Output of a DFT surrogate for real and hypothetical materials.

Compound & Space group & Case & Functional & Remark & Result \\
\hline
C10H7N5S2 & Cc & - & ML-r2SCAN+rVV10 & - & formation energy 0.14 eV per atom \\
TcZrRa2O6 & Fm-3m & - & ML-DFT (r2SCAN) & - & formation energy -2.94 eV per atom \\
CeNa8Ge6O18 & R-3m & - & ML-DFT (r2SCAN) & - & hole mass 4.7 m_e \\
Sr2MgBiSb & Cmc21 & Li on Sr's site & ML-hybrid DFT (HSE06) & further charges may be stable & transition level above valence band (+1/0) 0.01 eV \\
AlMg2Ge2P5 & P2_1 & - & ML-DFT (r2SCAN) & - & electronic permittivity by r2SCAN 8.1 \\
SrCa6BeP10 & Cmc21 & - & ML-hybrid DFT (HSE06) & - & predicted band gap 1.44 eV \\
Ba8In8O19 & Cm & N on O's site & ML-hybrid DFT (HSE06) & further charges may be stable & transition level above valence band (+1/0) 0.60 eV \\
monolayer WS2 on Cu(110) & - & - & ML-r2SCAN+rVV10 with HSE06 band edges & this method failed a lab check & electron barrier 0.56 eV \\
PdMn6Pa (120) surface & Amm2 & - & ML-DFT (r2SCAN) & - & surface energy 1.60 J/m² \\
Al2Au3 (21-1) surface & P2_1/m & - & ML-DFT (r2SCAN) & - & surface energy 0.86 J/m² \\
Fe2(SeO4)3 & P21/c & - & ML-HSE06, on the structure from r2SCAN+U & - & electronic permittivity 3.30 \\
Ni2B (100) surface & Pnnm & - & ML-DFT (r2SCAN) & - & work function 4.98 eV \\
C12H14N4O5 (100) surface & P-1 & - & ML-r2SCAN+rVV10 & - & surface energy 0.15 J/m² \\
AlRu2Sr & Pnma & single Al ↔ Ru site swap, charge: 0 & ML-DFT (r2SCAN) & - & energy to exchange two nearby atoms 0.81 eV \\
SrLa3N4 & Cmmm & - & ML-r2SCAN, quasi-harmonic to first order & - & mean linear thermal expansion at 300 K by r2SCAN 12.2 10⁻⁶/K \\
β-AlGaO3/β-(InxGa1−x)2O3 (x = 0.125) heterostructure (substrate: β-In0.25Al1.75O3(−201)) & - & - & an ML model of a dielectric-dependent hybrid + SOC & this method failed a lab check & electron barrier from the first layer into the second -0.97 eV \\
Cd2ZnTe3 & Imm2 & Te on Zn's site & ML-r2SCAN+rVV10 with HSE06 band edges & further charges may be stable & transition level above valence band (+1/0) 0.41 eV \\
Tc & Im-3m & isolated Si solute atom & ML-DFT (r2SCAN) & - & heat of solution from its element -0.95 eV \\
SbPS4 (100) surface & P2_1/m & from the bulk band edges & ML-hybrid DFT (HSE06) & - & ionization potential 6.41 eV \\
Ca2Si(011) (Pnma) with a Sr2Ge(001) (Pnma) overlayer & - & - & ML-r2SCAN+rVV10 with HSE06 band edges & - & valence offset (film less substrate) -0.14 eV \\
AlxGa1−xP (x = 0.75)/AlAs1−xPx (x = 0.6875) heterostructure (substrate: Al0.125Ga0.875P(110)) & - & - & ML-HSE06 + SOC & this method failed a lab check & hole barrier from the first layer into the second -0.16 eV \\
Pb3AgK5I12 & Pm & - & ML-DFT (r2SCAN) & - & bulk modulus 11.7 GPa \\
MgCd2F5 & C2/c & - & ML-r2SCAN+rVV10 & without LO-TO splitting & highest zone-center phonon frequency 492 cm⁻¹ \\
amorphous Ca0.7Y0.3O0.7N0.3/4H-SiC & - & - & ML-r2SCAN with hybrid band edges & a learned potential made the glass; this method failed a lab check & electron barrier -0.84 eV \\